{"formula": "InP(110)/Ti5Sn3 interface", "xc": "ML-DFT (r2SCAN)", "γ_int [J/m^2]": -0.38}
{"formula": "diamond(111)/YIr2 interface", "xc": "ML-DFT (r2SCAN)", "γ_int [J/m^2]": 3.72}